Approximate values: calculated results with some random noise added.

Method: approximate HSE06 hybrid DFT; property: metastable (2+/1+) defect level below the bottom of the conduction band; structure: N on O's site next to interstitial H in anatase TiO2 (I41/amd); value: 1.1 eV.
Going by approximate HSE06 hybrid DFT, the metastable (1-/2-) defect level below the bottom of the conduction band for a Ta substitutional on Hf neighboring a Sc substitutional on Hf in ordered Hf$_{0.5}$Zr$_{0.5}$O$_2$ (No. 7, compositionally ordered alloy) should be 0.5 eV.
If you need the metastable (5+/4+) defect level below the bottom of the conduction band for a F substitutional on O neighboring a C substitutional on O in beta-gallium(III) oxide (remark: C_O–F_O(+5) may not be converged), approximate HSE06 hybrid DFT gives 2.09 eV.
Result for the N vacancy neighboring a B substitutional on Si in Si$_2$N$_2$O (disilicon dinitride oxide) (No. 36) (remark: B_Si–v_N can rearrange into a lower defect), approximate HSE06 hybrid DFT level, metastable (1-/2-) defect level below the bottom of the conduction band: 1.2 eV.
Q: What is the approximate HSE06 hybrid DFT metastable (1-/2-) defect level below the bottom of the conduction band for C on O's site next to Ti on Hf's site in HfO2 (Pca21)? A: about 2.80 eV.
According to approximate HSE06 hybrid DFT, the metastable (0/1-) defect level below the bottom of the conduction band for a H interstitial defect neighboring a Zr substitutional on La in A-lanthana equals 0.32 eV.
Our approximate HSE06 hybrid DFT estimate of the metastable (1-/2-) defect level below the bottom of the conduction band for an O interstitial neighboring an Y substitutional on Al in corundum (aluminum oxide) (remark: Y_Al–O_i(-2) is lower with its parts further apart) is 4.1 eV.
Approximate HSE06 hybrid DFT puts the metastable (6+/5+) defect level below the bottom of the conduction band for C on O's site next to Ti on Zr's site in monoclinic ZrO2 (P21/c) (remark: the host may rearrange around C_O–Ti_Zr(+6); C_O–Ti_Zr(+6) may not be converged) at about 2.83 eV.
System: a Li interstitial defect neighboring a C substitutional on O in β-gallium(III) oxide (remark: the host may rearrange around C_O–Li_i(+3)); functional: approximate HSE06 hybrid DFT; metastable (3+/2+) defect level below the bottom of the conduction band: about 2.5 eV.
